| Compound | Symmetry | Functional | Shear modulus [GPa] |
|---|---|---|---|
| tetragonal Zr4Mg5Cu | P4/mmm, No. 123 | ML-r²SCAN | 34.5 |
| hexagonal Hf3La3GeSb2 | P-62m, No. 189 | ML-r²SCAN | 43.3 |
| orthorhombic Ca3Ni2O7 | Cmc2_1, No. 36 | ML-r²SCAN | 67 |
| hexagonal NaMn6N9 | P-62m, No. 189 | ML-GGA-PBEsol | 35.1 |
| monoclinic Zr3TiSi4 | Pm, No. 6 | ML-r²SCAN | 98 |
| rhombohedral As4Se10 | R3c, No. 161 | ML-r2SCAN+rVV10 | 5.2 |
| tetragonal NaPt4Cd8 | I4/mmm, No. 139 | ML-r²SCAN | 32.6 |
| tetragonal Ag2Mn3(P2O7)2 | I-4, No. 82 | ML-r2SCAN+U | 31.1 |
| hexagonal Mg3IrCu2Sn3 | P-62m, No. 189 | ML-r²SCAN | 36.7 |
| rhombohedral Co8Ni2Rh15 | R-3m, No. 166 | ML-r²SCAN | 115 |
| MgTaCP | P4/mmm | ML-r²SCAN | 119 |
| Hf6MgSn | Pm-3 | ML-r²SCAN | 54 |